Ba5P2OS (Cmc21), neutral O vacancy, O-rich by ML-r2SCAN → formation energy 5.99 eV